Estimated by a model fitted to DFT

1. cubic HfN(100)/cubic GaAs(110) interface: estimated r2SCAN+rVV10 (remark: this method failed a lab check: work of separation) work of separation 1.5 J/m²
2. cubic CoSi(100)/hexagonal SrPd$_{5}$(10$\bar{1}$0) interface: estimated r2SCAN+rVV10 work of separation 3.5 J/m²